formula, space group, method, spin polarisation P(EF) [%]
Sc4Ni2RhCu, R3m, ML-r2SCAN, 2